Estimated by a model fitted to DFT

Crystal  Case  Functional  Remark  Transition level ε(+7/+6) measured from the VBM [eV]
ferroelectric orthorhombic HfO2  P_O–Mn_Hf center  ML-estimated HSE06 hybrid DFT  shallow levels aren't counted  0.48